Surrogate-model predictions

When an O interstitial beside substitutional B on the Si sublattice in 3C-SiC (F-43m) is calculated with ML-estimated HSE06, the binding energy (positive if they attract) (B_Si(0) + O_i(+1) → B_Si–O_i(+1)) is 1.88 eV. We ran estimated HSE06 on interstitial Ni beside Fe in place of one Al atom in α-Al2O3 and found that its binding energy of the complex formed via Fe_Al(0) + Ni_i(+2) → Fe_Al–Ni_i(+2) is 0.3 eV. When a complex of a B_Al substitution and Fe in place of one Al atom in wurtzite AlN is calculated with ML-estimated HSE06, the pair binding energy (B_Al(0) + Fe_Al(0) → B_Al–Fe_Al(0)) is 0.15 eV. We ran surrogate HSE06 on the nearest-neighbour configuration of K substituting for Zr and one F atom in place of a host O atom in monoclinic ZrO2 and found that its fixed-charge binding energy for F_O(+1) + K_Zr(-1) → F_O–K_Zr(0) is 0.96 eV. We ran ML-estimated HSE06 on As on O's site next to interstitial H in anatase TiO2 (I41/amd) and found that its E_B (neutral) is 1.61 eV. We ran ML-estimated HSE06 on a nearest-neighbor pair of Si substituting for N and a Mn atom occupying a Ga site in wurtzite GaN and found that its neutral-state association energy is 1.42 eV. When the first-neighbour pair formed by an extra Mn atom between lattice sites and N occupying one O site in monoclinic HfO2 is calculated with ML-estimated HSE06, the binding energy associated with N_O(+2) + Mn_i(+4) → N_O–Mn_i(+6) is -0.8 eV. We ran surrogate HSE06 on the Be_B-Ca_B complex in zinc-blende BAs and found that its neutral complex dissociation energy is 0.87 eV. When a complex of an Ag atom occupying a Si site and Mg at a Si site in α-quartz SiO2 is calculated with ML-predicted HSE06, the energy released by the reaction Ag_Si(-3) + Mg_Si(-2) → Ag_Si–Mg_Si(-5) is -2.84 eV. When a nearest-neighbor pair of an extra, interstitial C atom and Ni replacing a Si atom in silicon is calculated with surrogate HSE06, the complex binding energy for total charge -1 is 1.69 eV. When the first-neighbour pair formed by one Sn atom in place of a host Zn atom and the Ni-on-Zn substitution in zincite (ZnO) is calculated with surrogate HSE06, the complex binding energy, Ni_Zn(0) + Sn_Zn(+1) → Ni_Zn–Sn_Zn(+1) is 0.08 eV. When a complex of N in place of one Ge atom and a Cu atom at an interstitial site in germanium is calculated with ML-predicted HSE06, the binding energy with the Fermi level at the conduction band's bottom is 1.11 eV. When carbon in place of one oxygen atom paired with a cobalt interstitial in alpha-quartz GeO2 is calculated with ML-estimated HSE06, the charge-conserving binding energy for C_O(0) + Co_i(+1) → C_O–Co_i(+1) is 1.46 eV. When Mo on In's site next to P on O's site in bixbyite In2O3 is calculated with ML-HSE06, the E_B (neutral) is 1.89 eV. We ran estimated HSE06 on the 1NN complex of Re substituting for Ga with the Mg_Ga substitutional defect in β-Ga2O3 (C2/m) and found that its fixed-charge binding energy for Mg_Ga(-1) + Re_Ga(+1) → Mg_Ga–Re_Ga(0) is 0.47 eV. We ran ML-estimated HSE06 on N at an O site beside a Mg_Zr substitution in HfZrO4 (Pc) (an ordered alloy) and found that its charge-conserving binding energy for Mg_Zr(-2) + N_O(+5) → Mg_Zr–N_O(+3) is 3.34 eV.